Estimated by a model fitted to DFT

The Si_{Zr}–Sn_{Zr} pair in monoclinic zirconium oxide was studied in surrogate HSE06 hybrid DFT, where its pairing energy (energy cost of separating the pair) for Si_{Zr}^{0} + Sn_{Zr}^{-2} ⇌ (Si_{Zr}–Sn_{Zr})^{-2} equals 0.66 eV.

A vacancy of Si next to interstitial Mn in diamond cubic Si (Fd-3m) was studied in estimated HSE06 hybrid DFT, where its pairing energy (energy cost of separating the pair) for E_F at the VBM equals 1.87 eV.

Nb on In's site next to interstitial O in bixbyite In2O3 (Ia-3) was studied in ML-HSE06 hybrid DFT, where its pairing energy (energy cost of separating the pair) for Nb_{In}^{+2} + O_{i}^{-2} ⇌ (Nb_{In}–O_{i})^{0} equals 2.31 eV.

Within ML-estimated HSE06 hybrid DFT, Cd on Al's site next to Y on Al's site in wurtzite AlN (P63mc) is found to have a pairing energy (energy cost of separating the pair) for Cd_{Al}^{-1} + Y_{Al}^{0} ⇌ (Cd_{Al}–Y_{Al})^{-1} of -0.01 eV.

Within surrogate HSE06 hybrid DFT, the Ge_{La}–Sn_{La} pair in hexagonal lanthanum(III) oxide (P-3m1) is found to have a pairing energy (energy cost of separating the pair) for Ge_{La}^{-1} + Sn_{La}^{-1} ⇌ (Ge_{La}–Sn_{La})^{-2} of 0.33 eV.

Within surrogate HSE06 hybrid DFT, the Ga_{Si}–O_{Si} pair in 4H-carborundum is found to have a pairing energy (energy cost of separating the pair) for Ga_{Si}^{-1} + O_{Si}^{+2} ⇌ (Ga_{Si}–O_{Si})^{+1} of 1.18 eV.

The Cr_{i}–F_{i} pair in HfO2 (hafnium dioxide) (Pca2_1) was studied in estimated HSE06 hybrid DFT, where its pairing energy (energy cost of separating the pair) for neutral pair from neutral constituents equals 3.02 eV.

The P_{O}–Vac_{O} pair in low quartz (silicon dioxide) was studied in estimated HSE06 hybrid DFT, where its pairing energy (energy cost of separating the pair) for neutral pair from neutral constituents equals 1.14 eV.

Within surrogate HSE06 hybrid DFT, K on Hf's site next to interstitial Cu in HfZrO4 (Pc) (an ordered alloy) is found to have a pairing energy (energy cost of separating the pair) for K_{Hf}^{-3} + Cu_{i}^{+1} ⇌ (K_{Hf}–Cu_{i})^{-2} of 0.84 eV.

Within surrogate HSE06 hybrid DFT, Cd on Mg's site next to a vacancy of Mg in MgO (Fm-3m) is found to have a pairing energy (energy cost of separating the pair) for neutral pair from neutral constituents of 1.36 eV.

Within ML-estimated HSE06 hybrid DFT, the In_{Sn}–La_{Sn} pair in cassiterite (stannic oxide) is found to have a pairing energy (energy cost of separating the pair) for neutral pair from neutral constituents of 0.77 eV.

The Si_{B}–Cr_{i} pair in h-boron nitride was studied in ML-estimated HSE06 hybrid DFT, where its pairing energy (energy cost of separating the pair) for Si_{B}^{0} + Cr_{i}^{0} ⇌ (Si_{B}–Cr_{i})^{0} equals 2.16 eV.